formula	space group	case	theory	remark	transition level above valence band (+1/0) [eV]
BaGeTeO6	P-6c2	Sb on Ge's site	ML-HSE06 hybrid DFT	further charges may be stable	4.23
La3AgSiS7	P63	Mn replacing Ag (MnAg)	ML-HSE06 hybrid DFT	further charges may be stable	2.18
BiGa3S4	Cc	Bi self-interstitial (Bi_i)	ML-HSE06 hybrid DFT	further charges may be stable	1.43
Bi2Te2S	R-3m	vacancy on the S sublattice (VS)	ML-r2SCAN+rVV10 with HSE06 band edges	further charges may be stable	0.69
Bi2(SeO3)3	P21/c	Cu interstitial defect (Cu_i)	ML-HSE06 hybrid DFT	further charges may be stable	3.21
Ag2InFeO4	Cm	Ag-on-In antisite (AgIn)	ML-HSE06 hybrid DFT	further charges may be stable	0.11
PdSe2O5	C2/c	F on O's site	ML-DD-RSH-CAM	further charges may be stable	2.90
La2O3	Ia-3	O self-interstitial (O_i)	ML-HSE06 hybrid DFT	further charges may be stable	0.46
NaBr·H2O	Cmcm	As replacing O (AsO)	ML-r2SCAN with HSE06 band edges	further charges may be stable	2.50
Cs6TlGaSb4	I222	vacancy on the Sb sublattice (VSb)	ML-DD-RSH-CAM	further charges may be stable	1.17
SbPO4	P21/m	Te on Sb's site	ML-DD-RSH-CAM	further charges may be stable	4.06
C2H4N4S	P21/c	interstitial H	ML-HSE06 hybrid DFT	further charges may be stable	2.20
MgB2C4	C2/c	interstitial C	ML-r2SCAN with HSE06 band edges	further charges may be stable	0.36
Ba2Sn3S8	C2/m	Sn self-interstitial (Sn_i)	ML-DD-RSH-CAM	further charges may be stable	2.18
ordered Hf0.5Zr0.5O2	Pmma	Fe replacing Hf (FeHf)	ML-HSE06 hybrid DFT	further charges may be stable	0.53
ThOSe	P4/nmm	F replacing Se (FSe)	ML-r2SCAN with HSE06 band edges	further charges may be stable	1.58
AlPO4	P3121	O self-interstitial (O_i)	ML-r2SCAN with HSE06 band edges	further charges may be stable	1.38
B4AsP3	I-42m	Pt replacing B (PtB)	ML-r2SCAN+rVV10 with HSE06 band edges	further charges may be stable	0.52
HgS	R3m	interstitial S	ML-HSE06 hybrid DFT	further charges may be stable	0.54
Ag3HfF7	Cm	O replacing F (OF)	ML-HSE06 hybrid DFT	further charges may be stable	0.69
Ba7Zr(BS3)6	R-3	interstitial S	ML-HSE06 hybrid DFT	further charges may be stable	0.45
ordered Hg0.5Zn0.5S	Pmn21	Ba replacing Hg (BaHg)	ML-HSE06 hybrid DFT	further charges may be stable	0.08
Na14Ba2O9	P-3	Ba self-interstitial (Ba_i)	ML-r2SCAN with HSE06 band edges	further charges may be stable	3.57
Ge3Se4	P21/c	Ge self-interstitial (Ge_i)	ML-r2SCAN+rVV10 with HSE06 band edges	further charges may be stable	0.74
CsTb2Ag3Se5	Cmcm	H interstitial defect (H_i)	ML-HSE06 hybrid DFT	further charges may be stable; 4f levels left out	1.19
Er2HfTe5	P21/m	Y replacing Er (YEr)	ML-r2SCAN with HSE06 band edges	further charges may be stable; 4f levels left out	0.01
La6WO12	R-3	Ag replacing La (AgLa)	ML-r2SCAN with HSE06 band edges	further charges may be stable	1.23
Ba4HfZrTi2O12	P3m1	Cl replacing O (ClO)	ML-HSE06 hybrid DFT	further charges may be stable	3.73
titanite-type CaAlTaO5	-	Al-on-Ca antisite (AlCa)	ML-r2SCAN with HSE06 band edges	further charges may be stable	4.57
Lu2Ti4O11	C2/c	Nb replacing Ti (NbTi)	ML-DD-RSH-CAM	further charges may be stable	4.78
GaAlF6	R-3	La on Ga's site	ML-r2SCAN with HSE06 band edges	further charges may be stable	2.19
Sr6ZnHf(BO3)6	R-3	vacancy on the Zn sublattice (VZn)	ML-HSE06 hybrid DFT	further charges may be stable	0.78